Machine-learning estimates, not calculations

crystal  functional  remark  interfacial work of separation [J/m^2]
film of Tm(10-11) [P6_3/mmc] on MoP2(010) [Cmc2_1]  ML-predicted r2SCAN+rVV10  -  3.6
film of Cu3Al(001) [Pmmn] on Rh(110) [Fm-3m]  ML-predicted r2SCAN+rVV10  -  4
film of Cd(0001) [P6_3/mmc] on Ta3AlC2(0001) [P6_3/mmc]  ML-predicted r2SCAN+rVV10  -  3.3
film of CrB4(100) [Pnnm] on Ir3Si4(100) [Pnma]  ML-predicted r2SCAN+rVV10  -  4.1
film of TiGa3(001) [I4/mmm] on TaB2(0001) [P6/mmm]  ML-predicted r2SCAN+rVV10  -  4.6
film of TiRe(111) [Pm-3m] on GaP(110) [F-43m]  ML-predicted r2SCAN+rVV10  this method failed a lab check: work of separation  3.5
Fm-3m ThP(100) on Pnma SrHfO3(010)  ML-predicted r2SCAN+rVV10  this method failed a lab check: work of separation  2
film of ScB2(0001) [P6/mmm] on SrTl(110) [Pm-3m]  ML-predicted r2SCAN+rVV10  -  2.7
film of ScGe(001) [Cmcm] on HfO2(100) [Pca2_1]  ML-predicted r2SCAN+rVV10  this method failed a lab check: work of separation  1.7
film of TmTl(110) [Pm-3m] on Sb2Te(0001) [P-3m1]  ML-predicted r2SCAN+rVV10  -  1.3
film of HfB12(110) [Fm-3m] on GdAlO3(001) [Pnma]  ML-predicted r2SCAN+rVV10  this method failed a lab check: work of separation  2.9
film of MgB2(0001) [P6/mmm] on Tl2O(0001) [R-3m]  ML-predicted r2SCAN+rVV10  this method failed a lab check: work of separation  0.8